Estimates from a network trained on simulations for known or invented materials

ML-r2SCAN with HSE06's shift run on glassy Nb2O5-WO3-La2O3-TiO2 (molar ratio 26.7:52.1:10.3:11) (remark: a learned potential made the glass; this method failed a lab check) finished: estimated Tauc optical gap = 4.2 eV
ML-r2SCAN with HSE06's shift run on amorphous Si53B47 oxynitride with 58% N (remark: a learned potential made the glass; this method failed a lab check) finished: estimated Tauc optical gap = 4.8 eV